Machine-learning estimates for materials that may not exist.

compound  symmetry  system  method  remark  result
MgGd$_2$La$_2$Se$_2$O$_5$  I$\bar{4}$m2  -  ML-r2SCANh  -  electronic permittivity 5.01
Mg3ScN3  P1  temperature: 300  ML-r²SCAN  -  mean lattice thermal conductivity with one isotope of each element at 300 K by the Boltzmann equation in r2SCAN 8.9 W/(m K)
junction between In$_{0.1875}$Al$_{0.25}$Ga$_{0.5625}$As$_{0.375}$P$_{0.625}$ and In$_{0.1875}$Al$_{0.6875}$Ga$_{0.125}$As, (001) orientation, at the in-plane lattice constant of InP  -  -  ML-HSE06+SOC  this method failed a lab check  hole barrier from the first layer into the second 0.12 eV
junction between PbZr$_x$Ti$_{1-x}$O$_3$ (x = 0.5) and KNbO$_3$, (001) orientation, at the in-plane lattice constant of LaGaO$_3$  -  -  an ML model of a dielectric-dependent hybrid+SOC  this method failed a lab check  electron barrier from the first layer into the second -1.17 eV
monolayer WSi2N4 on Pb(110)  -  -  ML-r2SCAN+rVV10 with HSE06 band edges  this method failed a lab check  electron barrier 0.63 eV
Na5SbO5  C2/m  -  ML-r²SCAN  -  mean electron effective mass 0.41 m_e
non-crystalline Zr$_{0.43}$Hf$_{0.29}$Al$_{0.17}$Lu$_{0.11}$O$_{1.86}$  -  -  ML-r2SCAN+rVV10  a learned potential made the glass  density 6.82 g/cm³
Ga$_3$Cd$_2$Th$_{10}$Ge$_{12}$S$_{32}$  P$\bar{3}$m1  neutral missing sulfur atom, sulfur chemical potential at its upper limit  ML-r²SCAN  -  formation energy 2.89 eV